ML-r²SCAN predicts that intermetallic Ir2MoAl (C2/m) has a C44 of 165.3 GPa.